Approximate values: calculated results with some random noise added.

The (0/1−) charge transition level above the VBM that approximate hybrid DFT (HSE06) assigns to Si on Ga's site next to a vacancy of As in zinc-blende GaAs (F-43m) (remark: Si_Ga–v_As(-1) can rearrange into a lower defect; Si_Ga–v_As can rearrange into a lower defect) is 0.6 eV.
For reference, the approximate hybrid DFT (HSE06) (4+/3+) charge transition level above the VBM for C on N's site next to Zn on Al's site in wurtzite AlN (P63mc) (remark: C_N–Zn_Al(+4) can rearrange into a lower defect; C_N–Zn_Al(+4) may not be converged; C_N–Zn_Al(+3) has rearranged away from the named sites) is 1.03 eV.
Here the (1−/2−) charge transition level above the VBM for Mg on Al's site next to N on O's site in α-Al2O3 (R-3c) (remark: Mg_Al–N_O(-2) is lower with its parts further apart) is given by approximate PBE0 as about 4.3 eV.
If you need the (1−/2−) charge transition level above the VBM for a N_{Si}-Al_{Si} pair in Si (silicon) (remark: at or just beyond a band edge in HSE06), approximate DFT (r2SCAN) gives 0.78 eV.
Note on a v_{As}-C_{As} pair in cubic boron arsenide (remark: C_As–v_As(-1) can rearrange into a lower defect; C_As–v_As(-2) can rearrange into a lower defect; at or just beyond a band edge in HSE06): (1−/2−) charge transition level above the VBM with approximate hybrid DFT (HSE06) is 1.96 eV.
The approximate PBE0 (0/2−) charge transition level above the VBM for a v_{La}-Zr_{La} pair in hexagonal lanthana (P-3m1, #164) (remark: the host may rearrange around Zr_La–v_La(0)) is about 1.4 eV.
Turning to a Mg_{Al}-Ca_{Al} pair in sapphire (aluminum oxide) (remark: the host may rearrange around Ca_Al–Mg_Al(+1)), the approximate hybrid DFT (HSE06) (1+/0) charge transition level above the VBM amounts to 0.70 eV.
Note that the approximate hybrid DFT (HSE06) (5+/1−) charge transition level above the VBM for a F_{O}-C_{O} pair in monoclinic zirconium dioxide (P2_1/c, #14) is 2.1 eV.
Entry for an O_{i}-Ti_{Hf} pair in monoclinic hafnia: approximate hybrid DFT (HSE06) (1+/0) charge transition level above the VBM = 1.50 eV.
Checked the approximate hybrid DFT (HSE06) (1−/3−) charge transition level above the VBM for Y on Zr's site next to a vacancy of O in HfZrO4 (Pc, an ordered alloy) and got 4.95 eV.
The approximate hybrid DFT (HSE06) prediction for the (0/1−) charge transition level above the VBM of F_{i} in low quartz (silicon dioxide) (remark: F_i can rearrange into a lower defect) is 2.1 eV.
